Machine-learning estimates, not calculations

| Compound | Symmetry | Case | Method | Remark | Result |
|---|---|---|---|---|---|
| silicon | - | nearest-neighbour configuration of an extra Cl atom between lattice sites and the Pt-on-Si substitution | surrogate HSE06 | shallow levels aren't counted | +1/0 charge-state transition energy above the VBM 0.58 eV |
| α-quartz SiO2 | - | nearest-neighbor pair of a Cu_i interstitial and As in place of one Si atom | ML-predicted HSE06 | - | binding energy associated with As_Si(+1) + Cu_i(+1) → As_Si–Cu_i(+2) -1.22 eV |
| ZrO2 | P21/c | Mo migration by the interstitial mechanism, monoclinic, charge +6 | ML-estimated r2SCAN | - | activation energy for migration 2.23 eV |
| Al2O3 | C2/m | interstitial Pt diffusion, θ-phase, charge +1 | ML-predicted HSE06 | - | migration enthalpy 0.64 eV |
| monoclinic HfO2 | P21/c | V_O defect and Br occupying one O site on neighbouring sites | ML-estimated HSE06 | - | binding energy (attraction positive) for Br_O(+1) + v_O(0) → Br_O–v_O(+1) 0.6 eV |
| wurtzite AlN | P63mc | As_N-Li_Al complex | ML-HSE06 | - | binding energy of the +1 complex 3.62 eV |
| wurtzite GaN | P63mc | complex of a magnesium atom occupying a gallium site and a vacant nitrogen site | ML-HSE06 | - | binding energy (positive if they attract) (Mg_Ga(-1) + v_N(+1) → Mg_Ga–v_N(0)) 0.95 eV |
| La2O3 | - | mobile interstitial Au, q = +3, hexagonal | ML-r2SCAN | - | long-range migration barrier 1.42 eV |